Task: estimate the ML-HSE06 result for ZnMn₂S₄ [Fd3̄m, no. 227].
Answer: estimated band gap E_g 0.00 eV

Task: estimate the ML-HSE06 result for SrMg₃Pd [P2₁/m, no. 11].
Answer: estimated band gap E_g 0.00 eV

Task: estimate the ML-G0W0 with spin-orbit coupling result for Ba₃PtZrSe₂S₄ [P2₁/c, no. 14].
Answer: estimated band gap E_g 2.39 eV

Task: estimate the ML-HSE06 result for SrZrHf₃S₈ [R3̄m, no. 166].
Answer: estimated band gap E_g 0.00 eV

Task: estimate the ML-HSE06 result for Be₄Al₄Ge₃O₁₆ [Cmcm, no. 63].
Answer: estimated band gap E_g 6.19 eV

Task: estimate the ML-HSE06 result for (NH₄)₂CaFe(CN)₆ [P2₁/c, no. 14].
Answer: estimated band gap E_g 5.78 eV

Task: estimate the ML-HSE06 result for Na3Li3As2 [Cmce].
Answer: estimated band gap E_g 1.39 eV

Q: What does ML-HSE06 give for Tl₂NaBi₃F₁₂ [R3̄m, no. 166]?
A: The estimated band gap E_g is 5.36 eV.